Estimates for ideal, clean interfaces

Crystal	Theory	Remark	Interface separation energy [J/m2]
cubic TaN(100) deposited on pyrite-type PdSb₂(110)	ML-predicted r²SCAN+rVV10	-	1.79
R-3m PdCoO2(0001) on P6/mmm SrPd5(0001)	ML-predicted r²SCAN+rVV10	-	3.96
Fm-3m Ir(100) on R-3 BaSnF6(10-10)	ML-predicted r²SCAN+rVV10	this method failed a lab check: work of separation	0.42
fcc Pt(100) deposited on orthorhombic SrN₆(001)	ML-predicted r²SCAN+rVV10	this method failed a lab check: work of separation	0.95
cubic ScAs(100) deposited on cubic Fe₄N(111)	ML-predicted r²SCAN+rVV10	-	2.61
β-Ta₂N(112̄1̄) deposited on hexagonal Ti(101̄0)	ML-predicted r²SCAN+rVV10	-	4.79
cubic ZrN(100) deposited on hexagonal Mo₂GaC(0001)	ML-predicted r²SCAN+rVV10	-	3
I41/amd TiO2(112) on I-4 ZnAl2Se4(100)	ML-predicted r²SCAN+rVV10	-	0.74
fcc Rh(111) deposited on cubic LaPd₃(110)	ML-predicted r²SCAN+rVV10	-	3.49
P6/mmm La10Si8O3(10-10) on P-62m TaN(10-10)	ML-predicted r²SCAN+rVV10	-	2.83
I-42d CuAlS2(110) on Cmc21 K2Se3(100)	ML-predicted r²SCAN+rVV10	-	0.81
cubic NbO(100) deposited on trigonal TiS₂(0001)	ML-predicted r²SCAN+rVV10	this method failed a lab check: work of separation	2.23
CrB-type NiB(010) deposited on chalcopyrite AgInTe₂(001)	ML-predicted r²SCAN+rVV10	this method failed a lab check: work of separation	1.54
P2/c MgWO4(010) on Ibam Na3AgO2(011)	ML-predicted r²SCAN+rVV10	-	0.72
tetragonal Hf₅Te₄(100) deposited on cubic YIr₂(110)	ML-predicted r²SCAN+rVV10	-	2.73
cubic Ge(111) deposited on hexagonal CaAgAs(0001)	ML-predicted r²SCAN+rVV10	-	1.12
α-MoB(001) deposited on tetragonal CdZnTe₂(001) [zincblende (100)]	ML-predicted r²SCAN+rVV10	this method failed a lab check: work of separation	1.17
P-6m2 MoP(10-10) on P63/mmc Nb2GaC(0001)	ML-predicted r²SCAN+rVV10	-	4.66
hexagonal Ti₂InN(0001) deposited on hexagonal YCu₅(101̄0)	ML-predicted r²SCAN+rVV10	-	3.6
fcc Al(110) deposited on trigonal SrZn₂P₂(0001)	ML-predicted r²SCAN+rVV10	this method failed a lab check: work of separation	0.97
hexagonal Co(101̄0) deposited on tetragonal LaCuOSe(101)	ML-predicted r²SCAN+rVV10	this method failed a lab check: work of separation	1.8
P-3m1 SrMg2N2(0001) on C2/m MnPS3(001)	ML-predicted r²SCAN+rVV10	-	0.62
cubic Cs₂TeCl₆(110) deposited on orthorhombic YAlO₃(001)	ML-predicted r²SCAN+rVV10	-	0.41
cubic ScSe(100) deposited on trigonal Ti₆O(101̄0)	ML-predicted r²SCAN+rVV10	-	1.84